Approximate values from a learned model for real and hypothetical materials (not simulated directly):

Ti6SnTl8O18 (space group No. 166)
functional: ML-r2SCAN
real part of the refractive index: 2.34